Estimates, from a fitted model

For each compound: ML-estimated enthalpy of formation [eV/atom]; ML-estimated Young's modulus E [GPa]; ML-estimated Debye temperature θ_D [K]; ML-estimated thermal conductivity [W/mK]; ML-estimated shear modulus μ [GPa]
BaN, -0.64, 43.7, 191, 1.80, 17
SSi (P2<sub>1</sub>3), -0.55, 53, 349, 6.2, 21
Ag<sub>2</sub>F<sub>18</sub>Sb<sub>2</sub>Sn<sub>3</sub>, -2.25, 28.8, 200, 0.68, 11
Nb2Zn2Fe2O9, -2.25, 144, 452, 2.23, 53
CaDy2, -0.02, 36.2, 169, 16.9, 15
I<sub>3</sub>N, 0.35, 13.7, 102, 1.11, 5.3
MoPt<sub>8</sub>, -0.11, 223, 259, 25.3, 80
GaP7O19, -2.34, 69, 459, 2.93, 29
Cr<sub>2</sub>Pt, -0.16, 267, 383, 16.6, 100
Br<sub>3</sub>Ce<sub>3</sub>Cl<sub>12</sub>Na<sub>3</sub>Sb, -2.19, 28.0, 198, 0.65, 11
GeHg (Pbca), 0.08, 38.1, 136, 13.4, 14
MnB2O4, -2.61, 217, 759, 9.5, 90
Se<sub>0.88</sub>Te<sub>0.12</sub>, -0.01, 31.4, 159, 1.13, 12
La<sub>4</sub>S<sub>3</sub>, -2.02, 85, 244, 11.8, 32
F<sub>4</sub>NaTl (P-6), -2.31, 57, 263, 1.64, 22
EuF4Rb, -3.79, 57, 259, 2.41, 21
BeCo<sub>2</sub>O<sub>13</sub>Ti<sub>3</sub>Zn<sub>3</sub>, -2.45, 203, 587, 2.62, 76
Cs<sub>2</sub>I<sub>6</sub>NaPr, -1.72, 15.7, 110, 0.389, 6.2
SnTi, -0.43, 137, 321, 4.42, 52
Zr<sub>0.11</sub>Al<sub>3</sub>Sc<sub>0.89</sub>, -0.48, 163, 580, 61, 69
Mg0.6Cd0.4S, -1.30, 51, 283, 3.53, 19
Na3In2, -0.15, 28.0, 206, 34.6, 11
SnTc<sub>3</sub>, 0.03, 190, 298, 11.5, 70
Mo<sub>2</sub>Ru, 0.05, 249, 388, 22.2, 90
CaMn2, 0.02, 78, 328, 4.92, 33
Cu<sub>4</sub>N<sub>6</sub>O<sub>13</sub>, -0.35, 34.1, 268, 2.38, 13
caesium tungstate, -2.35, 22.9, 155, 1.13, 9
Cd<sub>3</sub>I<sub>8</sub>Tl<sub>2</sub>, -0.69, 19.9, 107, 0.343, 7.6
IrS<sub>3</sub>Zn, -0.62, 113, 298, 4.98, 44
Pt<sub>7</sub>Sb<sub>4</sub>Tb<sub>3</sub>, -0.96, 110, 203, 10.7, 40
Ga<sub>8</sub>O<sub>8</sub>Pt, -1.91, 180, 442, 6.0, 69
Co<sub>2</sub>GaNi, -0.22, 170, 387, 60, 64